Source of all values: a machine-learned model estimating the named method's output, not calculations or measurements. Some random noise has been added.

The minimum segregation energy (interface minus semiconductor interior, at the most favourable site) for a substitutional Te atom at the GdSi/Ge(110) interface (remark: an idealized interface), according to estimated r2SCAN, is -3.67 eV.
Density functional theory with estimated r2SCAN puts the best-site segregation energy (interface minus semiconductor interior) for a substitutional Mg atom at the interface of NbAu<sub>2</sub> on Si(100) (remark: an idealized interface) at -2.9 eV.
Within estimated r2SCAN, the best-site segregation energy (interface minus semiconductor interior) for substitutional Be at the interface that Si(111) forms with Zr<sub>5</sub>Ge<sub>3</sub> (Mn5Si3 type) (remark: an idealized interface) comes to -1.9 eV.
We report the estimated r2SCAN work of separation (relaxed, with the impurity staying on whichever surface gives the lower energy) for an interface holding 1/2 ML of Cl between Rh(111) and MgF<sub>2</sub>(101) (rutile type) (remark: not checked against measurements) as 0.1 J/m^2.
Entry for Be substituting for Ge in the interfacial region of Al/Ge(100) (remark: an idealized interface): estimated r2SCAN segregation energy per atom (most stable interface position minus a position inside the semiconductor) = -0.7 eV.
Next is a pair of adjacent defects in 1L WSe<sub>2</sub> comprising C substituting for Se and an added Ti atom on top of the layer, where estimated HSE06 puts the pair binding energy (energy of the isolated neutral defects minus that of the neutral pair) at about 3.15 eV.
What does estimated r2SCAN+rVV10 give for the relaxed work of separation of a layer of CuPd(110) on a substrate of PbF<sub>2</sub>(111) (fluorite type) with Cl at a dose of 1.3e15 cm^-2 sandwiched between them (remark: this method failed a lab check: a work of adhesion's change between two substrates)? 0.6 J/m^2.
The estimated r2SCAN+rVV10 value of the relaxed film-substrate work of separation for TiN(001) on TaN-terminated Ta<sub>2</sub>N(-12-11) (ε-Fe2N type) with H at 0.25 monolayer coverage trapped beneath the film (remark: this method has passed no lab check, and failed one on pairs that react) is 2.1 J/m^2.
Question: For the vacancy-dopant cluster Be2V in Si-I, what is the total neutral-cluster binding energy in estimated HSE06? Answer: about 3.3 eV.
When Zn substituting for Si at the boundary between Si(110) and a film of Ca (remark: an idealized interface) is treated with estimated r2SCAN, the segregation energy is -1.4 eV.
If estimated r2SCAN is used for the Zr interstitial at the ZrGe (FeB type)/Si(100) interface (remark: an idealized interface), the resulting bulk-to-interface segregation energy is about -3.8 eV.
